A fitted model's guesses for materials that may not exist (not calculations).

## amorphous Ta$_{0.74}$W$_{0.26}$O$_{2.63}$
ML-r2SCAN results
remark: a learned potential made the glass
static dielectric constant: 17.1

## C$_{9}$H$_{21}$Sb (Pc)
ML-r2SCAN+rVV10 results
estimated band gap: 4.28 eV

## Y-Pd-Ga compound Y$_{4}$PdGa$_{3}$ (Pmm2)
ML-r2SCAN results
shear modulus: 34.0 GPa

## In0.3125Al0.6875As0.8125Sb0.1875/In0.375Ga0.625As on InP(110)
ML-HSE06 + spin-orbit coupling results
remark: this method failed a lab check
electron barrier from the first layer into the second: -0.81 eV

## GaLiMgS3 (Cmcm)
ML-r2SCAN+rVV10 results
hole mass: 1.16 m_e

## OsGe (P213)
ML-HSE06, on the structure from r2SCAN results
electronic permittivity in HSE06: 18.8

## largely disordered ZrAl on an amorphous Al$_{2}$O$_{3}$ substrate, interfacial oxygen 2 nm⁻²
ML-r2SCAN results
remark: a learned potential made the glass
unrelaxed work of separation: 2.76 J/m²

## Y-Fe-Sn compound YFeSn$_{2}$ (P2$_{1}$/m), (1 0 $\bar{1}$) face
ML-r2SCAN results
work function: 3.73 eV

## PtGeSe$_{4}$ (C2/m)
ML-HSE06 results
electronic permittivity: 12.5

## Al3Co2AgSn3 (P21/c)
ML-r2SCAN results
plasma frequency: 3.31 eV

## K$_{5}$PdF$_{8}$ (potassium palladium fluoride) (I$\bar{4}$)
ML-r2SCAN results
shear modulus: 13.9 GPa

## Pnma ScAlO$_{3}$ (100)/Pm$\bar{3}$m NiAl (110)
ML-r2SCAN+rVV10 results
remark: this method failed a lab check
work of separation: 1.54 J/m²

## Sr2ScAsO6 (P21/c)
ML-r2SCAN results
remark: without LO-TO splitting
highest zone-center phonon frequency: 795 cm⁻¹

## TePt2Au2SeSO (P-1)
ML-r2SCAN+rVV10 results
remark: without LO-TO splitting
highest zone-center phonon frequency: 573 cm⁻¹

## amorphous Ga$_{0.11}$Ge$_{0.31}$Te$_{0.26}$S$_{0.32}$
ML-r2SCAN+D3 results
remark: a learned potential made the glass
formation energy: -0.21 eV/atom

## TaC (100)/ML MoSSe (Se side down) junction
ML-r2SCAN+rVV10 results
unrelaxed work of separation: 0.64 J/m²